Surrogate-model predictions

Compound  System  Theory  Binding energy of the pair in charge state -2 [eV]
zircon-type ZrSiO4  Y in place of one Si atom beside Ca on the Si site  ML-estimated HSE06  0.05